Surrogate-model predictions for known or invented materials (not simulated directly).

C2/m Ni3Sn4(20-1) on F-43m ZnTe(110), fit 2 / ML-r2SCAN+rVV10 with HSE06 band edges (remark: this method failed a lab check) / electron Schottky barrier 1.2 eV